Within ML-HSE06, V(Si) in Ti3Si7O20 (Cmmm) (remark: further charges may be stable) is found to have a charge-state transition level (0/-) referenced to the VBM of 1.4 eV. Within ML-r2SCAN+rVV10 with HSE06 band edges, Sc(Si) in Sc2Si4O11 (P-1) (remark: further charges may be stable) is found to have a charge-state transition level (0/-) referenced to the VBM of 1.5 eV. Ba on Hf's site in Ba3HfF10 (Cmcm) was studied in ML-r2SCAN with HSE06 band edges (remark: further charges may be stable), where its charge-state transition level (0/-) referenced to the VBM equals 2.1 eV. A substitutional vanadium impurity at the zirconium site in ZrS2 (P-3m1) was studied in ML-HSE06 (remark: further charges may be stable), where its charge-state transition level (0/-) referenced to the VBM equals 0.5 eV. Within ML-HSE06, Al(Si) in Ba2SiO4 (Pnma) (remark: further charges may be stable) is found to have a charge-state transition level (0/-) referenced to the VBM of 1.0 eV. Si(Sb) in NbRuSb (F-43m) was studied in ML-HSE06 (remark: further charges may be stable), where its charge-state transition level (0/-) referenced to the VBM equals 0.0 eV. Within ML-HSE06, Te(Cu) in TlCuTeS3 (P213) (remark: further charges may be stable) is found to have a charge-state transition level (0/-) referenced to the VBM of 1.4 eV. Within ML-DD-RSH-CAM, V(Se) in AlCu2BSe2S2 (P-4) (remark: further charges may be stable) is found to have a charge-state transition level (0/-) referenced to the VBM of 1.9 eV.